ML estimates (not calculations):

the Lu₃AlO₆(110) surface (Cmc2₁) (from the bulk band edges) was studied in ML-DFT-HSE06, where its ionization potential (IP) equals 6.24 eV.

amorphous Se-In-Sb (20 at.% In and 16 at.% Sb, balance Se) was studied in ML-r²SCAN+rVV10 (remark: a learned potential made the glass), where its ΔE_f equals -0.36 eV per atom.

Within ML-BEEF-vdW, on RPBE's structures, the SrRh₂Zn₃(111) surface (Cmcm) is found to have an energy of adsorption E_ad of oxygen at the BEEF-vdW level of -0.58 eV.

Within ML-r²SCAN with HSE06 band edges, the aluminum vacancy (V_Al) in AlSiP₃ (Pnma) (remark: further charges may be stable) is found to have a (0/1-) acceptor level above the valence band of 0.12 eV.

amorphous zirconium lanthanum titanium aluminum oxide (Zr₀.₆₄La₀.₂₂Ti₀.₀₈Al₀.₀₆O₁.₈₆) was studied in ML-r²SCAN with HSE06's shift (remark: a learned potential made the glass; this method failed a lab check), where its predicted Tauc-plot optical bandgap equals 4.73 eV.

Within ML-DFT-r2SCAN, an amorphous SiO₂/HfO₂ gate stack with 75% Po–25% V oxide dipole layer (remark: a learned potential made the glass; this method failed a lab check; the HfO2 is largely crystalline) is found to have a ΔVt of -0.856 V.

Within ML-DFT-r2SCAN, the ScMnSb₂(111) surface (P4/mmm) is found to have a work function of 4.21 eV.

the HfTaCo₂(110) surface (P4/mmm) was studied in ML-DFT-r2SCAN, where its surface energy σ equals 2.31 J/m².